# Properties predicted by machine learning for possibly hypothetical materials (not simulated directly)

Compound & Theory & Remark & Work of separation [J m-2] \\
\hline
TaP(101)/GdAlO$_3$(001) stack & ML-r²SCAN+rVV10 & this method failed a lab check & 1.97 \\